Values estimated by a neural network for known or invented materials (not first-principles results):

ML-r²SCAN+D4 predicts that Y2PdSn2 (space group C2/m, monoclinic) has an estimated bandgap energy of 0.00 eV.